Crystal; Functional; Remark; ΔVth [V]
amorphous SiO2/HfO2 gate stack with 75% Th–25% Nd oxide dipole layer; ML-r2SCAN; "a learned potential made the glass; this method failed a lab check; the HfO2 is largely crystalline"; -0.428
amorphous SiO2/HfO2 gate stack with 50% P–50% Sm oxide dipole layer; ML-r2SCAN; "a learned potential made the glass; this method failed a lab check; the HfO2 is largely crystalline"; -0.391
amorphous SiO2/HfO2 gate stack with 75% Ce–25% Ac oxide dipole layer; ML-r2SCAN; "a learned potential made the glass; this method failed a lab check; the HfO2 is largely crystalline"; -0.512
amorphous SiO2/HfO2 gate stack with 75% Lu–25% C oxide dipole layer; ML-r2SCAN; "a learned potential made the glass; this method failed a lab check; the HfO2 is largely crystalline"; -0.279